Machine-learning estimates for known or invented materials (not simulated directly).

At the ML-r²SCAN level, RbTlCa<sub>2</sub>F<sub>6</sub> (rubidium thallium calcium fluoride) (space group Fm-3m, no. 225) (absolute temperature 300 K) shows a phonon thermal conductivity of the isotopically pure crystal of 1.26 W/mK.
At the ML-r2SCAN+rVV10 level, CdMnGa4Se8 (space group C2) (at 300 K) shows a phonon thermal conductivity of the isotopically pure crystal of 4.6 W/mK.
According to ML-r²SCAN, MgHgCd2S4 (space group I-42m) (at 300 K) has a phonon thermal conductivity of the isotopically pure crystal of 2.27 W/mK.
According to ML-r²SCAN, CaSnGeSbAs (space group P4<sub>2</sub>, no. 77) (temperature: 300) has an average LTC at 300 K excluding isotope scattering, from r2SCAN Boltzmann transport calculations of 0.89 W/mK.
At the ML-r²SCAN level, C<sub>13</sub>H<sub>8</sub>Br<sub>2</sub>ClNO (space group P-1, no. 2) (temperature: 300) shows an average LTC at 300 K excluding isotope scattering, from r2SCAN Boltzmann transport calculations of 1.33 W/mK.
According to ML-r2SCAN+rVV10, NaMg<sub>14</sub>Sn<sub>8</sub>Ge<sub>7</sub>P<sub>29</sub> (space group P-1, no. 2) has an average LTC at 300 K excluding isotope scattering, from r2SCAN Boltzmann transport calculations of 5.0 W/mK.
At the ML-r2SCAN+rVV10 level, La<sub>3</sub>InGa<sub>4</sub>Hg<sub>4</sub>Se<sub>16</sub> (space group P1, no. 1) (absolute temperature 300 K) shows a phonon thermal conductivity of the isotopically pure crystal of 0.50 W/mK.
According to ML-r²SCAN, Lu<sub>2</sub>SiS<sub>5</sub> (space group Imm2, no. 44) (temperature: 300) has an average LTC at 300 K excluding isotope scattering, from r2SCAN Boltzmann transport calculations of 3.5 W/mK.
At the ML-r²SCAN level, CaLaON (space group R3m) (at 300 K) shows a phonon thermal conductivity of the isotopically pure crystal of 5.4 W/mK.
According to ML-r²SCAN, Na<sub>3</sub>AlAs<sub>2</sub> (sodium aluminum arsenide) (space group Ibam, no. 72) has an average LTC at 300 K excluding isotope scattering, from r2SCAN Boltzmann transport calculations of 1.22 W/mK.
At the ML-r²SCAN level, ScAlWO<sub>6</sub> (scandium aluminum tungsten oxide) (space group P-1, no. 2) (absolute temperature 300 K) shows a phonon thermal conductivity of the isotopically pure crystal of 7.8 W/mK.
At the ML-r2SCAN+rVV10 level, Mg3TiVN5 (space group P21) (at 300 K) shows a phonon thermal conductivity of the isotopically pure crystal of 31.5 W/mK.
At the ML-r²SCAN level, BaRaPd<sub>2</sub>F<sub>12</sub> (barium radium palladium fluoride) (space group P-31c, no. 163) (absolute temperature 300 K) shows a phonon thermal conductivity of the isotopically pure crystal of 0.98 W/mK.
At the ML-r2SCAN+rVV10 level, C<sub>11</sub>H<sub>11</sub>ClN<sub>4</sub>O<sub>2</sub> (space group Cc, no. 9) shows an average LTC at 300 K excluding isotope scattering, from r2SCAN Boltzmann transport calculations of 1.30 W/mK.
According to ML-r²SCAN, Na<sub>5</sub>Ag<sub>2</sub>GeBO<sub>8</sub> (space group I-4, no. 82) (absolute temperature 300 K) has a phonon thermal conductivity of the isotopically pure crystal of 1.57 W/mK.
According to ML-r²SCAN, Ag<sub>2</sub>CdSiTe<sub>4</sub> (space group I-42m, no. 121) has an average LTC at 300 K excluding isotope scattering, from r2SCAN Boltzmann transport calculations of 0.93 W/mK.
According to ML-r²SCAN, Cs<sub>2</sub>BaP<sub>4</sub>O<sub>12</sub> (space group I-4, no. 82) (absolute temperature 300 K) has a phonon thermal conductivity of the isotopically pure crystal of 0.74 W/mK.
According to ML-r2SCAN+rVV10, CaMg<sub>2</sub>Sb<sub>2</sub> (calcium magnesium antimonide) (space group P-3m1, no. 164) (absolute temperature 300 K) has a phonon thermal conductivity of the isotopically pure crystal of 6.1 W/mK.
According to ML-r²SCAN, La2S3 (space group Fddd) (temperature: 300) has an average LTC at 300 K excluding isotope scattering, from r2SCAN Boltzmann transport calculations of 2.80 W/mK.
According to ML-r2SCAN+rVV10, Rb<sub>2</sub>PdAs<sub>4</sub>Se<sub>6</sub>S<sub>2</sub> (space group P-1, no. 2) (temperature: 300) has an average LTC at 300 K excluding isotope scattering, from r2SCAN Boltzmann transport calculations of 0.46 W/mK.
According to ML-r²SCAN, Ba<sub>3</sub>Sr<sub>6</sub>Si<sub>4</sub>Ge<sub>2</sub>O<sub>21</sub> (space group I4/mmm, no. 139) has an average LTC at 300 K excluding isotope scattering, from r2SCAN Boltzmann transport calculations of 3.00 W/mK.
At the ML-r²SCAN level, Zn2TeS (space group P-4m2) (temperature: 300) shows an average LTC at 300 K excluding isotope scattering, from r2SCAN Boltzmann transport calculations of 13.3 W/mK.
According to ML-r2SCAN+rVV10, HgI<sub>2</sub> (mercury iodide) (space group P-3m1, no. 164) has an average LTC at 300 K excluding isotope scattering, from r2SCAN Boltzmann transport calculations of 0.55 W/mK.
According to ML-r²SCAN, Ca2SAlO5 (space group Ima2) (at 300 K) has a phonon thermal conductivity of the isotopically pure crystal of 2.85 W/mK.
At the ML-r2SCAN+rVV10 level, Al<sub>4</sub>SnC<sub>4</sub> (aluminum tin carbide) (space group P6<sub>3</sub>mc, no. 186) (temperature: 300) shows an average LTC at 300 K excluding isotope scattering, from r2SCAN Boltzmann transport calculations of 21.5 W/mK.
At the ML-r²SCAN level, KYMg4S6 (space group R-3m) (temperature: 300) shows an average LTC at 300 K excluding isotope scattering, from r2SCAN Boltzmann transport calculations of 9.5 W/mK.
According to ML-r²SCAN, CsSiAsTe (space group C2/c, no. 15) (temperature: 300) has an average LTC at 300 K excluding isotope scattering, from r2SCAN Boltzmann transport calculations of 0.52 W/mK.
At the ML-r²SCAN level, Sm3Cu3As4 (space group I-43d) (at 300 K) shows a phonon thermal conductivity of the isotopically pure crystal of 2.42 W/mK.
According to ML-r²SCAN, Ag<sub>4</sub>Cu<sub>3</sub>F<sub>10</sub> (silver copper fluoride) (space group C2, no. 5) (absolute temperature 300 K) has a phonon thermal conductivity of the isotopically pure crystal of 0.60 W/mK.
According to ML-r²SCAN, ZnAl<sub>2</sub>Nb<sub>4</sub>O<sub>10</sub> (zinc aluminum niobium oxide) (space group Pnnm, no. 58) (temperature: 300) has an average LTC at 300 K excluding isotope scattering, from r2SCAN Boltzmann transport calculations of 15.6 W/mK.
At the ML-r²SCAN level, CuAu2VS4 (space group P-42c) shows an average LTC at 300 K excluding isotope scattering, from r2SCAN Boltzmann transport calculations of 1.36 W/mK.
According to ML-r²SCAN, Cu<sub>2</sub>ZnSeTe<sub>2</sub>S<sub>2</sub> (space group C2, no. 5) has an average LTC at 300 K excluding isotope scattering, from r2SCAN Boltzmann transport calculations of 3.5 W/mK.